Machine-learning estimates, not calculations

- Pmmn Cu3Al(100) on R-3m CdCl2(0001): ML-predicted r²SCAN+rVV10 (remark: this method failed a lab check: work of separation) work of separation (WoS) 0.23 J/m^2
- hexagonal C(0001) with a trigonal Ta2C(0001) overlayer: ML-predicted r²SCAN+rVV10 work of separation (WoS) 1.16 J/m^2
- fluorite CaF2(110) with a cubic CsPbF3(110) overlayer: ML-predicted r²SCAN+rVV10 work of separation (WoS) 0.66 J/m^2
- Fm-3m Al(100) on I41/amd ZrSiO4(100): ML-predicted r²SCAN+rVV10 (remark: this method failed a lab check: work of separation) work of separation (WoS) 0.92 J/m^2
- TiSi2(021) [Cmcm] with an orthorhombic SrSn(010) overlayer: ML-predicted r²SCAN+rVV10 work of separation (WoS) 1.17 J/m^2
- rhombohedral HgIn(11-20) with a hexagonal Pm(0001) overlayer: ML-predicted r²SCAN+rVV10 work of separation (WoS) 2.28 J/m^2
- monoclinic Co2Al9(001) with a cubic Ca(100) overlayer: ML-predicted r²SCAN+rVV10 work of separation (WoS) 1.92 J/m^2
- P-62m Pd2Si(11-21) on P4/mmm TaRu(110): ML-predicted r²SCAN+rVV10 work of separation (WoS) 3.97 J/m^2